Estimated by a model fitted to DFT

| formula | space group | system | method | remark | result |
|---|---|---|---|---|---|
| α-Al2O3 | R-3c | K_Al substitutional defect and a single F atom replacing O side by side | ML-predicted HSE06 | shallow levels aren't counted | ε(+2/+1) measured down from the conduction band edge 7.76 eV |
| 3C-SiC | F-43m | complex of Ga on the C site and interstitial Na | estimated HSE06 | - | binding energy of the complex formed via Ga_C(0) + Na_i(+1) → Ga_C–Na_i(+1) 0.49 eV |
| monoclinic HfO2 | P21/c | one C atom in an interstitial position and Ta substituting for Hf side by side | ML-estimated HSE06 | - | energy lowering upon pairing, Ta_Hf(+1) + C_i(+2) → Ta_Hf–C_i(+3) -0.08 eV |
| low quartz (SiO2) | - | substitutional Al on the Si sublattice paired with interstitial Si | ML-estimated HSE06 | - | binding energy associated with Al_Si(-1) + Si_i(+2) → Al_Si–Si_i(+1) 3.11 eV |
| Hf0.5Zr0.5O2 in hafnia's polar orthorhombic form, with Hf and Zr in alternate (001) planes | - | substitutional As on the O site directly beside substitutional F on the O site | ML-HSE06 | - | binding energy in the neutral charge state 3.24 eV |
| zinc-blende GaAs | - | complex of Mn substituting for Ga and one N atom in an interstitial position at nearest-neighbour separation | ML-estimated HSE06 | - | neutral binding energy 0.86 eV |
| silicon | - | nearest-neighbor pair of a N interstitial and an In atom occupying a Si site | ML-estimated HSE06 | - | binding energy when E_F lies at the valence band's top 0.95 eV |
| wurtzite GaN | P63mc | Nb_Ga-O_i pair | ML-predicted HSE06 | - | complex binding energy with E_F at the valence band's top 0.26 eV |